Machine-learning estimates, not calculations

P63/mmc Be(0001)/Pm-3m RuAl(110) interface | surrogate r2SCAN+rVV10 | work of separation: 4.21 J/m²
Fm-3m Co(100) on P-62m CaAgAs(10-10) | surrogate r2SCAN+rVV10 (remark: this method failed a lab check: work of separation) | work of separation: 2.49 J/m²
Im-3m Ir3Ge7(100) on Cmcm ZrSi(010) | surrogate r2SCAN+rVV10 | work of separation: 2.15 J/m²
P63/mmc Dy(10-10)/Pnma ZrPtGe(100) interface | surrogate r2SCAN+rVV10 | work of separation: 3.38 J/m²
Pm-3m SmRh(110)/F-43m ZrCoBi(110) interface | surrogate r2SCAN+rVV10 (remark: this method failed a lab check: work of separation) | work of separation: 2.72 J/m²
Pm-3m TmIn3(100)/P63mc Ru7B3(10-10) interface | surrogate r2SCAN+rVV10 | work of separation: 3.58 J/m²
I4/m Nb5Se4(110)/I-42m Ag2BaGeS4(001) interface | surrogate r2SCAN+rVV10 (remark: this method failed a lab check: work of separation) | work of separation: 0.64 J/m²
R-3m BaTiF6(01-12)/F-43m ZnTe(110) interface | surrogate r2SCAN+rVV10 | work of separation: 0.21 J/m²
Fm-3m Pt(110)/Pm-3m SmRh(110) interface | surrogate r2SCAN+rVV10 | work of separation: 4.2 J/m²
Fm-3m TiN(100)/Pm-3m PrMg(111) interface | surrogate r2SCAN+rVV10 | work of separation: 1.56 J/m²
Fm-3m PrH2(110)/I-42d MgGeP2(110) interface | surrogate r2SCAN+rVV10 (remark: this method failed a lab check: work of separation) | work of separation: 1.79 J/m²
P63/mmc Cr2AlC(0001)/Im-3m Nb(111) interface | surrogate r2SCAN+rVV10 | work of separation: 4.31 J/m²